Surrogate-model predictions

Compound; Space group; Case; Method; Result
bixbyite In2O3; -; Cl substituting for O with a single Mg atom replacing In as its nearest neighbour; ML-HSE06; complex binding energy for total charge 0 0.85 eV
α-quartz SiO2; -; one Ba atom in place of a host Si atom and an empty Si lattice site side by side; surrogate HSE06; defect-pair binding energy for Ba_Si(0) + v_Si(0) → Ba_Si–v_Si(0) 4.95 eV
zinc-blende SiGe; F-43m; In_Ge-O_i pair, an ordered alloy; ML-HSE06; defect-pair binding energy for In_Ge(-1) + O_i(0) → In_Ge–O_i(-1) 0 eV
monoclinic ZrO2; -; Be on the Zr sublattice with Ag substituting for Zr as its nearest neighbour; surrogate HSE06; binding energy when E_F lies at the host's own trapped hole's level 0.76 eV
c-Si; -; extra Cl atom between lattice sites paired with one F atom in an interstitial position at nearest-neighbour distance; ML-estimated HSE06; complex binding energy, Cl_i(+1) + F_i(+1) → Cl_i–F_i(+2) 0.17 eV
rutile TiO2; P42/mnm; Ca_Ti-Mn_Ti pair; ML-estimated HSE06; binding energy (attraction positive) for Ca_Ti(-1) + Mn_Ti(+1) → Ca_Ti–Mn_Ti(0) 0.36 eV
zinc-blende GaP; F-43m; germanium in place of one gallium atom paired with tungsten at a gallium site; surrogate HSE06; binding energy (Fermi level at the valence band's top) -0.69 eV
hexagonal GaN; -; one Ag atom in place of a host Ga atom and Mg on the Ga sublattice side by side; surrogate HSE06; energy gain upon Ag_Ga(-1) + Mg_Ga(-1) → Ag_Ga–Mg_Ga(-2) -0.23 eV
bulk hexagonal BN; -; Mg occupying one B site immediately neighbouring an interstitial Fe atom; estimated HSE06; binding energy (positive if they attract) (Mg_B(0) + Fe_i(+1) → Mg_B–Fe_i(+1)) 2.69 eV
4H-SiC; P63mc; nearest-neighbour pair of the W-on-Si substitution and a single N interstitial; ML-predicted HSE06; binding energy associated with W_Si(0) + N_i(0) → W_Si–N_i(0) 1.81 eV
zinc-blende GaAs; F-43m; Si on Ga's site next to Y on Ga's site; ML-HSE06; binding energy (positive if they attract) (Si_Ga(+1) + Y_Ga(0) → Si_Ga–Y_Ga(+1)) 0.08 eV
α-Al2O3; R-3c; iron atom occupying an aluminum site beside carbon on the oxygen site; ML-HSE06; binding energy of the complex formed via C_O(+4) + Fe_Al(+1) → C_O–Fe_Al(+5) 1.41 eV
diamond; -; complex of substitutional germanium on the carbon sublattice and a rhenium atom occupying a carbon site; surrogate HSE06; pair binding energy for a Fermi level at the valence band's top -0.59 eV
HfZrO4; Pc; complex of Li substituting for Zr and a F interstitial, an ordered alloy; surrogate HSE06; complex binding energy, Li_Zr(-1) + F_i(-1) → Li_Zr–F_i(-2) 1.41 eV
rutile GeO2; P42/mnm; Mg_Ge substitution paired with Ti in place of one Ge atom; ML-estimated HSE06; binding energy at E_F = the conduction band's bottom 0.16 eV
orthorhombic Si2N2O; -; Ca atom occupying a Si site next to Sc replacing a Si atom; estimated HSE06; binding energy of the -2 complex -0.2 eV
monoclinic HfO2; P21/c; Lu on Hf's site next to Re on Hf's site; ML-predicted HSE06; association energy for Lu_Hf(-1) + Re_Hf(-2) → Lu_Hf–Re_Hf(-3) -0.42 eV
crystalline InGaZnO4, with Ga and Zn ordered in rows; -; Cd-on-Ga substitution with the Si_Ga substitutional defect as its nearest neighbour; estimated HSE06; pair binding energy for a Fermi level at the valence band's top 0.2 eV
diamond-cubic Ge; Fd-3m; Sn_Ge-F_i pair; ML-predicted HSE06; binding energy (Fermi level at mid-gap) -0.01 eV
β-Si3N4; P63/m; Sc on Si's site next to interstitial vanadium (V, which isn't a vacancy); ML-HSE; binding energy of the complex (neutral defects, positive = bound) 4.31 eV
sphalerite (ZnS); -; Li_Zn-Mo_Zn complex; estimated HSE06; binding energy (Fermi level at the valence band's top) 0.86 eV
wurtzite AlN; P63mc; Cl interstitial beside a Fe atom occupying an Al site; surrogate HSE06; binding energy associated with Fe_Al(0) + Cl_i(0) → Fe_Al–Cl_i(0) 1.24 eV
B4 ZnO; -; Li atom at an interstitial site beside substitutional Cl on the O sublattice; ML-predicted HSE06; binding energy (positive if they attract) (Fermi level at mid-gap) -0.43 eV
β-Ga2O3; C2/m; Na on Ga's site next to interstitial Li; estimated HSE06; neutral complex dissociation energy 3.94 eV